# Neural-network predictions for real and hypothetical materials (not first-principles results)

When AlLiMgO$_{3}$ (space group #8) is calculated with ML-r2SCAN+rVV10, the predicted band-gap energy is 4.90 eV.
When the PbTiO$_{3}$/LaScO$_{3}$ heterojunction, (001) orientation, at the in-plane lattice constant of SrTiO$_{3}$ is calculated with an ML model of a dielectric-dependent hybrid+SOC (remark: this method failed a lab check), the conduction band discontinuity ΔE$_{c}$ (positive if higher in LaScO$_{3}$) is 2.80 eV.
When BaO$_{3}$Pd (space group #221) is calculated with ML-r2SCAN, the ΔH$_{f}$ is -1.49 eV per atom.
We ran ML-HSE06+SOC on the Cd$_{0.375}$Mg$_{0.625}$S$_{0.25}$Se$_{0.75}$/Al$_{0.0625}$Ga$_{0.9375}$As$_{0.0625}$Sb$_{0.9375}$ heterojunction, (001) orientation, at the in-plane lattice constant of InP (remark: this method failed a lab check) and found that its valence band discontinuity ΔE$_{v}$ (positive if higher in Cd$_{0.375}$Mg$_{0.625}$S$_{0.25}$Se$_{0.75}$) is -2.23 eV.